Output of a DFT surrogate (not simulated directly):

Q: What does ML-DFT-r2SCAN give for Ce₃ThCoReN₈ (Pmn2₁)?
A: The predicted band gap is 0.06 eV.

Task: estimate the ML-r²SCAN+rVV10 result for amorphous Si₁₇Al₁₂Zr₆.₄O₆₄.₇ (remark: a learned potential made the glass).
Answer: density 3.04 g/cm³

Q: What does ML-r²SCAN+rVV10 give for bilayer AlGeTe3 (remark: this method failed a lab check)?
A: The work of separation is 0.249 J/m².

Task: estimate the ML-DFT-r2SCAN result for Y₁₂Sc₆Al₃Cr₂Ge₈ (P1̄) (remark: without LO-TO splitting).
Answer: highest zone-center phonon 292 cm-1